Properties predicted by machine learning (not calculations):

Calculations on the (100) surface of CaSb7Pd10 in Cmmm with ML-RPBE yield a surface formation energy of 0.39 J/m^2.
With ML-r²SCAN, we obtain for YCr3Bi2F18 in Ima2 a modulus of rigidity of 29.9 GPa.
Calculations on S substituting for O (SO) in B2O3 in Cmc21 (in the growth environment that most promotes this defect) with ML-r2SCAN with HSE06 band edges (remark: further charges may be stable) yield a defect formation energy E^f for a mid-gap Fermi level of 2.11 eV.
Calculations on BaTc on amorphous ZrO2 with ML-r²SCAN (remark: a learned potential made the glass) yield an unrelaxed work of adhesion of 2.54 J/m^2.
With ML-r2SCAN+rVV10, we obtain for Ba3Li8Ca3Si6GeN16 in Cc a hole mass of 2.19 m0.
Calculations on CoPdNb in Pnma with ML-r²SCAN yield a formation energy from the elements of -0.17 eV per atom.
With ML-r²SCAN, we obtain for Ru34AlO2 in P-3m1 a predicted band gap of 0.00 eV.
Calculations on a neutral O monovacancy (VO) in SrDy4O7 in Pmn21 (μ_O at the O-rich limit) with ML-r²SCAN yield a formation energy of 6.55 eV.
Calculations on GaAs(110) with a NbGa3 overlayer with ML-r²SCAN yield an interfacial energy of 1.15 J/m^2.
Calculations on Li2TaRu4Al in P4/mmm with ML-GGA-PBEsol yield a predicted band gap of 0.00 eV.
Calculations on double-layer MnGeTe3 with ML-r2SCAN+rVV10 (remark: this method failed a lab check) yield an ideal work of separation of 0.325 J/m^2.
With ML-r²SCAN, we obtain for MgTa8Zn2In5Fe2 in P4/mcc a predicted band gap of 0.00 eV.
Calculations on Mg8Cd16Zn7MnSe32 in I-4 with ML-r2SCAN+rVV10 yield a modulus of rigidity of 17.6 GPa.
With ML-r2SCAN+U+rVV10, we obtain for Li2HgMnCl6 in P-1 a formation energy from the elements of -1.51 eV per atom.
With ML-r2SCAN+rVV10 with HSE06 band edges, we obtain for Ir(111) on SrHfO3(001) (orthorhombic perovskite structure) an n-type SBH of 2.63 eV.
Calculations on cubic Laves phase ScNi2(111) grown on tetragonal Bi2O2Te(101) with ML-r2SCAN+rVV10 (remark: this method failed a lab check) yield a work of separation W_sep of 2.84 J/m^2.
Calculations on KYMo2O8 (100) in P2/c with ML-r²SCAN yield an E_vac − E_VBM of 5.72 eV.
With ML-r²SCAN, we obtain for 4H-SiC(000-1) with an AuZn overlayer an interfacial energy of 1.66 J/m^2.
Calculations on P21212 Pd7Se4(100) on Fm-3m BaO(100) with ML-r2SCAN+rVV10 with HSE06 band edges (remark: this method failed a lab check) yield an n-type SBH of 1.59 eV.
Calculations on ZrHI3 (010) in Ima2 with ML-r2SCAN+rVV10 yield a surface formation energy of 0.12 J/m^2.
With ML-r²SCAN, we obtain for MnPSe3 in C2/m a bulk elastic modulus of 21.9 GPa.
Calculations on interstitial O (O_i) in InAl3Sb4 in Pmn21 with an ML model of the study of a defect (r2SCAN, against HSE06's band edges) (remark: further charges may be stable) yield a defect formation enthalpy at mid-gap E_F under the growth conditions most favourable to the defect of 2.49 eV.
Calculations on Mg2ZnF6 in P42/mnm (at 300 kelvin) with ML-r²SCAN yield a phonon thermal conductivity of the isotopically pure crystal of 10.3 W/m·K.
Calculations on the junction between In0.5625Ga0.4375As0.125P0.875 and GaAs1−xPx (x = 0.9375), strained to GaP (110) with ML-HSE06 + spin-orbit coupling (remark: this method failed a lab check) yield a conduction band offset E_c(GaAs0.0625P0.9375) − E_c(In0.5625Ga0.4375As0.125P0.875) of 0.47 eV.
Calculations on amorphous Hf20.1Zr6.8Y4.4Si2.7O65.9 with ML-r2SCAN with HSE06's shift (remark: a learned potential made the glass; this method failed a lab check) yield a predicted optical gap E_opt from Tauc extrapolation of 5.41 eV.
Calculations on amorphous Ge23.5Al9.6Y5.6Sr1.2O38.5N21.6 with ML-r²SCAN (remark: a learned potential made the glass) yield an energy of formation per atom of -1.97 eV per atom.
With ML-HSE, we obtain for Rb2Y2PaS6 in C2/m a predicted band gap of 2.08 eV.
Calculations on FeGe3Bi3O12 in Pn-3 with ML-r²SCAN yield a formation energy from the elements of -1.61 eV per atom.
Calculations on InCr2Se4 in P-1 with ML-r2SCAN+rVV10 yield a predicted band gap of 0.00 eV.
With ML-r²SCAN, we obtain for MgNd2ZrN4 in Fmm2 (remark: without LO-TO splitting) a highest Γ-point phonon frequency of 640 cm⁻¹.
Calculations on Mg3Te2Se (101) in Cc with ML-r2SCAN+rVV10 yield a surface formation energy of 0.51 J/m^2.
With ML-r2SCAN+rVV10, we obtain for amorphous Si17Al15.1Mg5.7O62.3 (remark: a learned potential made the glass) a ΔE_form of -3.05 eV per atom.